Surrogate-model predictions

Task: estimate the estimated r2SCAN+rVV10 result for the CuPd (110)/Y-terminated YB2 (11−21) interface (remark: this method has passed no lab check, and failed one on pairs that react).
Answer: interface separation energy 2.9 J m-2

Q: What does estimated r2SCAN+rVV10 give for orthorhombic Ti9Se2 (010) covered by tetragonal Nb5Se4 (110)?
A: The work of separation per unit area is 1.8 J m-2.

Q: What does estimated r2SCAN+rVV10 give for cubic Rb2SnCl6 (100) covered by trigonal CdAs2O6 (10-10)?
A: The work of separation per unit area is 0.3 J m-2.

Q: What does estimated r2SCAN+rVV10 give for cubic MgAu (100) covered by cubic ZrC (100)?
A: The work of separation per unit area is 2.8 J m-2.

Task: estimate the estimated r2SCAN+rVV10 result for R-3 Pd20Te7(01-12) on Cmcm YGe3(010).
Answer: work of separation per unit area 3.1 J m-2

Task: estimate the estimated r2SCAN+rVV10 result for cubic Cu (111) covered by tetragonal HfSiS (001).
Answer: work of separation per unit area 1.2 J m-2

Task: estimate the estimated r2SCAN+rVV10 result for triclinic HfZrO4 (101) [baddeleyite (-101)] covered by trigonal BeF2 (10-10).
Answer: work of separation per unit area 1.7 J m-2

Q: What does estimated r2SCAN+rVV10 give for tetragonal LuVO4 (110) covered by cubic ScNi2 (100) (remark: this method failed a lab check: work of separation)?
A: The work of separation per unit area is 2.5 J m-2.